Surrogate-model predictions for materials that may not exist (not simulated directly)

Sc2RuPtN in P4/mmm / ML-DFT (r2SCAN) / average sound velocity 3.40 km/s